Estimates, from a fitted model

For each compound: ML-estimated bulk modulus [GPa]; ML-estimated melting point T_m [K]
O19 Sb3 Ta1 Tb6: 168 2155
Ga4 Mg2 Na2 Se8 Te1: 33.6 1086
Cl1 Er2 Ge2 O8 Yb1: 122 1940
Ge1 Nd2 O6 V1: 161 1994
Ba1 O1 P1 Sm1: 68 2051
calcium cobalt nitride Ca$_8$Co$_3$N$_8$: 83 1528
Ag3 Nd1 Te2: 54 1317
barium nickel tin antimonide Ba$_{0.92}$Ni$_4$Sn$_{1.24}$Sb$_{10.76}$: 78 1086